# Neural-network predictions for materials that may not exist (not simulated directly)

Calculations on Fr₄CsLi₃Ti₄F₂₄ (space group #19) with ML-r²SCAN (remark: without LO-TO splitting) yield a maximum zone-center phonon frequency (no LO-TO splitting) of 701 1/cm.

Calculations on SrBr2·6H2O (space group P321) with ML-r2SCAN+rVV10 yield an effective hole mass of 2.55 m_e.

Calculations on the (010) surface of Ni5Cu3 (space group Cmmm) with ML-RPBE yield a RPBE-calculated hydrogen adsorption energy ΔE_H* of -0.37 eV.

With ML-r2SCAN+U, we obtain for RaNiF₅ (space group #19) a ΔEf of -2.94 eV per atom.

With ML-HSE06 + spin-orbit coupling, we obtain for the junction between CdₓMg₁₋ₓS (x = 0.25) and AlₓGa₁₋ₓP (x = 0.375) on GaAs(110) (remark: this method failed a lab check) a ΔEc (Al₀.₃₇₅Ga₀.₆₂₅P relative to Cd₀.₂₅Mg₀.₇₅S) of 0.02 eV.

With ML-r²SCAN, we obtain for a Ba₃ZnCu₁₄Au₈(110) slab (space group #123) an E_vac − EF of 3.55 eV.

Calculations on SrLi₂CaTl₂O₆ (space group #11) with ML-r2SCANh yield a low-frequency dielectric constant of 18.6.

Calculations on melt-quenched amorphous GeSiS (atomic ratio Ge:Si:S = 32:11:57) with ML-r2SCAN+D3 (remark: a learned potential made the glass) yield a predicted bandgap energy with band tails omitted of 2.12 eV.

Calculations on the interface between La₅Si₃ and ZnSe (001) with ML-r²SCAN yield an areal energy density of the interface of -1.97 J/m².

Calculations on Er_Na in Na₅TaO₅ (space group #12) with ML-r2SCAN with HSE06 band edges (remark: further charges may be stable; 4f levels left out) yield a (+/0) defect level above the top of the valence band of 4.32 eV.

Calculations on RaZnS₂ (space group #62) with ML-r2SCAN+rVV10 yield an effective hole mass of 1.13 m_e.

With ML-r2SCAN on a learned potential's paths, we obtain for H diffusion via vacancies in C₄H₆LiN₃O₆ (space group #2) (ion charge: 2, path: the easiest) a diffusion barrier of 0.67 eV.

Calculations on SiTa on an a-HfO₂ substrate with ML-r²SCAN (remark: a learned potential made the glass) yield an unrelaxed work of separation of 1.78 J/m².

With an ML model of the study of adsorption in HSE06 (starting from r2SCAN's structures), we obtain for the (10-12) surface of TiZr2C3 (space group P-3m1) a ΔE_H* (HSE06) of -0.79 eV.

Calculations on crystalline Ir₃Ag on an a-SiO₂ substrate with ML-r²SCAN (remark: a learned potential made the glass) yield an unrelaxed work of separation of 0.52 J/m².

With ML-r2SCAN+rVV10, we obtain for melt-quenched amorphous Si₁₃.₇Sn₁₀.₇W₄.₂In₃.₉O₆₇.₄ (remark: a learned potential made the glass) a formation energy per atom (E_form) of -2.28 eV per atom.

Calculations on amorphous As67Te33 with an ML model of a learned potential yield a ρ of 5.12 g/cm³.

Calculations on Li₂W₂O₇ (lithium ditungstate) (space group #5) with ML-G0W0 with spin-orbit coupling yield a predicted band gap Eg of 5.19 eV.

With an ML model of the study of a defect (r2SCAN+rVV10, against HSE06's band edges), we obtain for Zn_Mg in Mg₃Se₂S (space group #9) (remark: further charges may be stable) a defect formation energy for a midgap Fermi level, minimized over the allowed atomic chemical potentials of 0.10 eV.

Calculations on the interface between YGa and diamond (110) with ML-r2SCAN with HSE06 band edges (remark: this method failed a lab check) yield a φBn of 4.18 eV.

With ML-r2SCAN+rVV10 with HSE06 band edges, we obtain for LiBr (100) on RbSmSe₂ (10-14) (remark: 4f levels left out) a ΔEv (LiBr relative to RbSmSe₂) of -1.79 eV.

Calculations on Bi₄Te₅S (space group #11) with ML-r2SCAN+rVV10 yield a predicted band gap Eg of 0.62 eV.

Calculations on CaMg₂As₂ (0001) contacted by Ta₂B (001) with ML-r2SCAN+rVV10 with HSE06 band edges (remark: this method failed a lab check) yield a φBn of 0.32 eV.

With ML-HSE06 + spin-orbit coupling, we obtain for the junction between Al₀.₉₃₇₅Ga₀.₀₆₂₅As₀.₅P₀.₅ and MgS₁₋ₓTeₓ (x = 0.125) on InP(001) (remark: this method failed a lab check) a ΔEv (Al₀.₉₃₇₅Ga₀.₀₆₂₅As₀.₅P₀.₅ relative to MgS₀.₈₇₅Te₀.₁₂₅) of 1.14 eV.

With ML-r2SCAN with HSE06's shift, we obtain for melt-quenched amorphous AsPS (atomic ratio As:P:S = 16:14:70) (remark: a learned potential made the glass; this method failed a lab check) a predicted Tauc optical gap of 2.41 eV.

Calculations on Ti₅Mn₄V₂Ga₆Pt₆ (space group #157) with ML-r²SCAN yield a plasma frequency of 1.60 eV.

With ML-DD-RSH-CAM, we obtain for W_Se in Cu₆TaNbSe₈ (space group #216) (remark: further charges may be stable) a (0/-) defect level above the top of the valence band of 1.97 eV.

Calculations on MgSiAsP (space group #24) with ML-r²SCAN (remark: without LO-TO splitting) yield a maximum zone-center phonon frequency (no LO-TO splitting) of 451 1/cm.

Calculations on BaNb₂O₆ (barium metaniobate) (space group #63) with ML-r²SCAN yield an electronic part of the relative permittivity (εel) of 5.00.

With ML-r2SCAN+rVV10, we obtain for Fm-3m SrO(100) on P6/mmm NdGa2(10-11) (remark: this method failed a lab check) a work of separation of 0.84 J/m².

Calculations on Ba₂CuFeO₃S (space group #129) with ML-HSE06 yield an electron effective mass m* of 9.2 m_e.

With an ML model of a dielectric-dependent hybrid + spin-orbit coupling, we obtain for the junction between SrSnO₃ and Sr₀.₅Ca₀.₅Zr₀.₅Hf₀.₅O₃ on AgTaO₃(001) (remark: this method failed a lab check) a ΔEv (SrSnO₃ relative to Sr₀.₅Ca₀.₅Zr₀.₅Hf₀.₅O₃) of -0.30 eV.